orthorhombic BiF2O4RbS [No. 33] / ML-HSE06 / predicted E_gap: 5.9 eV